Estimated by a model fitted to DFT

{"compound": "diamond cubic silicon", "system": "Cr–P defect pair (Cr_i–P_Si)", "method": "ML-estimated DFT-HSE06", "binding energy (positive if they attract) (P_Si(+1) + Cr_i(0) → P_Si–Cr_i(+1)) [eV]": 0.13}
{"compound": "quartz (silica)", "space_group": "P3221, #154", "system": "Na–Al defect pair (Na_Si–Al_Si)", "method": "ML-DFT-HSE06", "binding energy (positive if they attract) (Al_Si(0) + Na_Si(+1) → Al_Si–Na_Si(+1)) [eV]": 1.99}
{"compound": "m-hafnium oxide", "system": "Sn–P defect pair (Sn_Hf–P_O)", "method": "surrogate DFT-HSE06", "binding energy (positive if they attract) (P_O(-1) + Sn_Hf(0) → P_O–Sn_Hf(-1)) [eV]": 0.83}
{"compound": "wurtzite gallium nitride", "space_group": "P63mc, #186", "system": "Ni–C defect pair (Ni_i–C_Ga)", "method": "ML-estimated DFT-HSE06", "binding energy (positive if they attract) (C_Ga(+1) + Ni_i(0) → C_Ga–Ni_i(+1)) [eV]": 1.4}
{"compound": "α-Al2O3", "space_group": "R-3c", "system": "P on Al's site next to interstitial Ni", "method": "ML-DFT-HSE06", "binding energy (positive if they attract) (P_Al(+2) + Ni_i(+2) → P_Al–Ni_i(+4)) [eV]": -1.54}
{"compound": "monoclinic zirconia", "space_group": "P21/c, #14", "system": "pair made of vanadium in an interstitial position and O-site Se", "method": "ML-DFT-HSE06", "binding energy (positive if they attract) (Se_O(0) + vanadium_i(+1) → Se_O–vanadium_i(+1)) [eV]": 0.4}
{"compound": "4H-SiC", "space_group": "P63mc", "system": "Au on C's site next to S on C's site", "method": "ML-predicted DFT-HSE06", "binding energy (positive if they attract) (Au_C(-1) + S_C(+2) → Au_C–S_C(+1)) [eV]": 1.21}